The (001) surface of Mg5TaN4 [C2/c] was studied in ML-DFT-LDA, where its vacuum work function equals 3.68 eV. Ge on As's site in ZnAs [Pbca] was studied in ML-DD-RSH-CAM (remark: further charges may be stable), where its (0/-) CTL above the VBM equals 0.00 eV. amorphous Si₀.₆₈Zn₀.₃₂OxNy (N/(N+O) = 0.39) was studied in ML-r2SCAN+rVV10 (remark: a learned potential made the glass), where its density equals 3.32 g/cm^3. Within ML-r²SCAN, a (010)-oriented AgCdAlTe₃ surface [Cm] is found to have an ionization energy of 5.38 eV. amorphous B₀.₈₁Si₀.₁₉OxNy (N/(N+O) = 0.18) was studied in ML-r2SCAN+rVV10 (remark: a learned potential made the glass), where its density equals 2.05 g/cm^3. Within ML-r2SCAN+rVV10, a single hafnium impurity atom in arsenic [R-3m] is found to have an enthalpy of dissolution of the solute from its elemental form of -0.21 eV. ilmenite-type CaSnO₃(01-12)/cubic Rb₂SnCl₆(100) was studied in ML-r2SCAN+rVV10 with HSE06 band edges, where its valence band offset ΔE_v (positive if lower in the substrate) equals 0.54 eV. Cd6Sb4As2O21 [C2/m] was studied in ML-HSE, where its predicted energy gap equals 2.57 eV. the junction between In₀.₁₈₇₅Al₀.₈₁₂₅As₀.₄₃₇₅P₀.₅₆₂₅ and In₀.₅Al₀.₅P, pseudomorphic on GaAs(001) was studied in ML-HSE06+SOC (remark: this method failed a lab check), where its conduction band offset ΔE_c (positive if lower in the first layer) equals 0.10 eV. NaCuNO3F [Pnma] was studied in ML-HSE, where its predicted energy gap equals 2.96 eV. Carbon at the oxygen position in Ba₂Nb₂O₇ [Cmc2₁] (defect formation energy minimized over growth conditions) was studied in ML-r2SCAN with HSE06 band edges (remark: further charges may be stable), where its defect formation energy E^f for a mid-gap Fermi level equals 2.33 eV. S and Se on each other's sites in Bi4Se3S3 [P21/m] (charge: 0) was studied in ML-r2SCAN+rVV10, where its antisite pair formation energy (nearby sites) equals 0.00 eV.